Surrogate-model predictions

{"formula": "diamond cubic Si", "sg": "Fd-3m", "case": "interstitial Co next to interstitial Na", "xc": "surrogate hybrid DFT (HSE06)", "binding energy (positive if they attract) (between neutral defects) [eV]": 0.23}
{"formula": "bixbyite In2O3", "sg": "No. 206", "case": "rhenium hopping between interstitial positions, +4 charge state", "xc": "estimated hybrid DFT (HSE06)", "migration barrier [eV]": 1.82}
{"formula": "m-HfO2", "case": "phosphorus replacing hafnium paired with lutetium replacing hafnium", "xc": "ML-hybrid DFT (HSE06)", "binding energy (positive if they attract) (between neutral defects) [eV]": 4.27}
{"formula": "4H-SiC", "case": "iodine replacing silicon paired with gallium replacing silicon", "xc": "ML-estimated hybrid DFT (HSE06)", "remark": "shallow levels aren't counted", "transition level above valence band (0/-1) [eV]": 2.81}
{"formula": "corundum Al2O3", "sg": "No. 167", "case": "diffusion of the Li_Al-Vac_Al complex, -5 charge state", "xc": "surrogate DFT (r2SCAN)", "migration barrier [eV]": 2.16}
{"formula": "monoclinic Ga2O3", "case": "interstitial lithium paired with yttrium replacing gallium", "xc": "ML-hybrid DFT (HSE06)", "binding energy (positive if they attract) (between neutral defects) [eV]": 0.07}
{"formula": "wurtzite GaN", "sg": "P63mc", "case": "Sc on Ga's site next to interstitial Mn", "xc": "ML-hybrid DFT (HSE06)", "remark": "shallow levels aren't counted", "transition level below conduction band (+1/0) [eV]": 0.91}
{"formula": "2H-MoS2", "sg": "P63/mmc", "case": "Mg on Mo's site next to Ti on Mo's site", "xc": "estimated hybrid DFT (HSE06)", "binding energy (positive if they attract) (Fermi level at the conduction band's bottom) [eV]": -1.63}
{"formula": "monoclinic ZrO2", "sg": "No. 14", "case": "sulfur replacing oxygen paired with hafnium replacing zirconium", "xc": "ML-hybrid DFT (HSE06)", "remark": "shallow levels aren't counted", "transition level above valence band (+2/0) [eV]": 1.95}
{"formula": "diamond-cubic C", "sg": "No. 227", "case": "iodine hopping between interstitial positions, -1 charge state", "xc": "ML-predicted DFT (r2SCAN)", "migration barrier [eV]": 5.45}